Machine-learning estimates, not calculations

crystal & symmetry & case & functional & remark & result \\
\hline
corundum (Al2O3) & - & interstitial Co beside Se substituting for O & ML-HSE06 & - & binding energy in the neutral charge state 0.52 eV \\
monoclinic Ga2O3 & - & Ag on Ga's site next to interstitial C & surrogate HSE06 & shallow levels aren't counted & transition level for +2/+1 relative to the VBM 0.85 eV \\
bulk hexagonal BN & - & Cd replacing a B atom next to a Li_i interstitial & surrogate HSE06 & - & binding energy for Cd_B(0) + Li_i(+1) → Cd_B–Li_i(+1) 1.09 eV \\
m-HfO2 & - & Se_O-H_i pair & ML-estimated HSE06 & - & energy released by the reaction Se_O(+2) + H_i(+1) → Se_O–H_i(+3) -0.05 eV \\
In0.5Ga0.5As, with In and Ga in alternate (001) planes (the real alloy is mostly random) & - & Mn_Ga-Sc_Ga complex & estimated HSE06 & - & complex binding energy, Mn_Ga(0) + Sc_Ga(0) → Mn_Ga–Sc_Ga(0) 0.04 eV \\
rutile GeO2 & - & C_O-Cl_O pair & surrogate HSE06 & - & fixed-charge binding energy (q = 0) 0.75 eV \\
bixbyite Y2O3 & - & C on O's site next to C on O's site & ML-HSE06 & - & binding energy, neutral complex from neutral partners 4.45 eV \\
zinc-blende SiGe & F-43m & Ge_i-Li_i complex, an ordered alloy & surrogate HSE06 & - & neutral-state association energy 0.45 eV \\
zinc-blende GaSb & - & Cd_Ga substitution paired with a vacant antimony site & surrogate HSE06 & - & complex binding energy, Cd_Ga(-1) + v_Sb(-1) → Cd_Ga–v_Sb(-2) 0.55 eV \\
CaF2 & Fm-3m & Cl substituting for F as a nearest neighbour of substitutional Cl on the F site & ML-predicted HSE06 & - & Fermi-level-dependent binding energy at the conduction band's bottom 0.58 eV \\
Y3Al5O12 & Ia-3d & Pd(i) [0], garnet & ML-predicted HSE06 & - & long-range migration barrier 0.55 eV \\
low quartz (SiO2) & - & complex of a S_O substitution and a N_i interstitial & ML-HSE06 & - & binding energy of the +3 complex 0.4 eV \\
zinc-blende CdTe & - & F atom occupying a Te site paired with P in place of one Te atom & ML-predicted HSE06 & - & energy lowering upon pairing, F_Te(+1) + P_Te(-1) → F_Te–P_Te(0) 0.44 eV \\
tetragonal SnO & - & Na_Sn substitutional defect in the first coordination shell of Ta substituting for Sn & ML-HSE06 & - & equilibrium binding energy at the valence band's top 0.31 eV \\
GaP & - & +1 state of Au(i), zinc-blende & ML-HSE06 & - & energy barrier for diffusion (excluding formation) 0.51 eV \\
bcc W & - & P_W–V_W complex & ML-r2SCAN & - & diffusion barrier 1.93 eV \\